ordered Ga2Te0.4Se0.6Rh2 [P4mm, no. 99] by ML-r²SCAN -> interband imaginary permittivity ε″ at 0.75 eV 23.5
AlBaSiF [P4/nmm, no. 129] by ML-r²SCAN -> average volume per atom 21.8 Å^3/atom
NbNiFe4O8 [Cmmm, no. 65] by ML-r2SCAN+U -> hole mass parallel to the c-axis 7.0 m_e
Be15Lu2Sb4Te8Se4 [P21, no. 4] by ML-r2SCAN+rVV10 -> elastic tensor component C33 115 GPa
Bi2Cu12Nd15Sr4B12S23 [P1, no. 1] by ML-r2SCAN+rVV10 -> modulus of elasticity 125 GPa
Fr2NaN3H6 [P42/m, no. 84] by ML-r2SCAN shifted to the HSE06 gap -> real part of the refractive index at 589 nm with the electric field perpendicular to c 1.73
ScHfCeCN4 [P-3m1, no. 164] by ML-r²SCAN -> visible light transmission (VLT) through a 10 nm film 72.3 %
Fe3LuP2 [P6/mmm, no. 191] by ML-r²SCAN -> solar absorptance αs (opaque) 45.6 %